Machine-learning estimates, not calculations

Formula  Functional  Remark  Result
Ta₂C(0001)–CuAu(101) interface  estimated r²SCAN+rVV10  this method has passed no lab check, and failed one on pairs that react  separation work 4.09 J m⁻²
CoGe(100)/Cs₂PtCl₆(111) interface  estimated r²SCAN+rVV10  this method failed a lab check: work of separation  ideal work of separation (W_sep) 0.42 J m⁻²
P4/nmm PaAs2(001) on I4/mcm Ni2B(110)  estimated r²SCAN+rVV10  -  ideal work of separation (W_sep) 3.06 J m⁻²
Pt₃Si(110)/BaGeO₃(001) interface  estimated r²SCAN+rVV10  this method failed a lab check: work of separation  ideal work of separation (W_sep) 1.18 J m⁻²